# Predictions of a model fitted to DFT for materials that may not exist

Calculations on a zinc interstitial in S2 Se2 Ti1 Zn2 (P4/nbm, #125) with ML-r2SCAN with HSE06 band edges (remark: further charges may be stable) yield a (+/0) donor level above the valence band of 1.49 eV.
With ML-r²SCAN, we obtain for B1 In1 Mg15 P32 Sn15 (P1, #1) a clamped-ion dielectric permittivity ε(∞) of 8.4.
Calculations on a crystalline Nb$_{3}$YC$_{4}$/amorphous HfSiO$_{4}$ gate stack, interfacial oxygen 4.5 nm⁻² with ML-r²SCAN (remark: a learned potential made the glass) yield a W$_{sep}$ (unrelaxed) of 1.97 J/m2.
Calculations on Mo1 Na4 Se5 (P$\bar{1}$, #2) with ML-r²SCAN yield a modulus of elasticity in shear of 11.6 GPa.
Calculations on Pd3Tl2S2 (R-3m) with ML-r²SCAN yield a modulus of elasticity in shear of 18.4 GPa.
Calculations on Sc3GaO (Cmcm) with ML-r²SCAN yield an electron-phonon resistivity at 300 K of 50 μΩ-cm.
Calculations on non-crystalline SiN (atomic ratio Si:N = 40:60, 2.384 g/cm3) with ML-r2SCAN+rVV10 (remark: a learned potential made the glass) yield an E of 274 GPa.
Calculations on Ti3C6O6N2H14 (P21212) with ML-G0W0 with spin-orbit coupling yield a predicted E$_{gap}$ of 4.87 eV.
With ML-r²SCAN, we obtain for Li2 Sb1 Zn1 (Fm$\bar{3}$m, #225) a predicted E$_{gap}$ of 0.00 eV.
Calculations on NASICON-type lithium zirconium phosphate (R$\bar{3}$c, #167) with ML-r²SCAN yield a formation energy of -2.96 eV/atom.
With ML-r2SCAN+rVV10, we obtain for Sb(0001) on Ta3N5(011) (pseudobrookite structure) (remark: this method failed a lab check) a work of separation (WoS) of 0.43 J/m2.
With ML-r²SCAN, we obtain for B12 Ca1 Mg1 (P4/mmm, #123) a hole effective mass m$_{h}$* of 0.43 m_0.